Surrogate-model predictions

Task: estimate the ML-estimated r2SCAN+rVV10 result for Ag(110) (Fm-3m) on top of TaBO4(110) (I4_1/amd) (remark: this method failed a lab check: work of separation).
Answer: ideal work of separation 0.64 J/m2

Task: estimate the ML-estimated r2SCAN+rVV10 result for RbHoO2(10-14) (R-3m) on top of Ga2O3(100) (C2/m).
Answer: ideal work of separation 0.89 J/m2

Task: estimate the ML-estimated r2SCAN+rVV10 result for Pm-3n W(111) on I4/mcm Ni2B(110).
Answer: ideal work of separation 6.12 J/m2

Task: estimate the ML-estimated r2SCAN+rVV10 result for Ni3Se2(10-11) (R32) on top of SiGe(110) (F-43m) (remark: this method failed a lab check: work of separation).
Answer: ideal work of separation 1.37 J/m2

Task: estimate the ML-estimated r2SCAN+rVV10 result for NdMg2(110) (Fd-3m) on top of BeS(110) (F-43m) (remark: this method failed a lab check: work of separation).
Answer: ideal work of separation 1.09 J/m2

Q: What does ML-estimated r2SCAN+rVV10 give for SrBi2O4(100) (C2/m) on top of RbLaS2(10-14) (R-3m)?
A: The ideal work of separation is 0.37 J/m2.

Task: estimate the ML-estimated r2SCAN+rVV10 result for a Sr(001)/CuAl2-structured Ta2Si(101) stack (remark: this method has passed no lab check, and failed one on pairs that react).
Answer: ideal work of separation 1.64 J/m2

Task: estimate the ML-estimated r2SCAN+rVV10 result for P213 PdGa(110) on F-43m AlP(110) (remark: this method failed a lab check: work of separation).
Answer: ideal work of separation 1.58 J/m2